Estimates, from a fitted model

compound | ML-estimated Young's modulus [GPa]
Dy₀.₃₃₃₅Er₀.₆₆₇Lu₀.₃₃₃₅O₇Si₂Yb₀.₆₆₇ [C2/m]: 188
Cu₅Co: 150
Zn₃InN: 94
CaTi₄B₄O: 331
Nb₀.₂₄Mo₀.₇₆C₀.₈₇: 478
HNNbSn: 123
Ag₂S₀.₈₃O₀.₁₇: 34.5
Be₀.₀₂In₀.₉₈Te₀.₀₃As₀.₉₇: 69